Surrogate-model predictions for known or invented materials (not first-principles results).

1. Ca1 F1 N3 Th2 [R-3m]: ML-DFT-HSE06 high-frequency dielectric constant 5.51
2. Be3 O8 Rb2 [P-1]: ML-r²SCAN+U and HSE06 high-frequency dielectric constant 2.33
3. Al1 Ca2 Mo1 Na1 O12 W2 [C2/c]: ML-r²SCANh high-frequency dielectric constant 4.96
4. C1 Gd2 Ge1 O7 [P-1]: ML-DFT-r2SCAN high-frequency dielectric constant 3.61
5. O5 Sc1 Tl2 [Cc]: ML-r²SCAN+U and HSE06 high-frequency dielectric constant 5.52
6. Bi2Te3O12 [C2/c]: ML-r²SCAN and HSE06 high-frequency dielectric constant 4.25
7. Br4 Ca1 K2 [I4/mmm]: ML-DFT-r2SCAN ε_elec from r2SCAN 2.61
8. strontium orthoarsenate (Sr3(AsO4)2) [R-3m]: ML-DFT-HSE06 high-frequency dielectric constant 3.08